Surrogate-model predictions

* Er2O2Se(0001) with a Fe(110) overlayer: ML-predicted r2SCAN+rVV10 (remark: this method failed a lab check: work of separation) work of separation 1.76 J/m²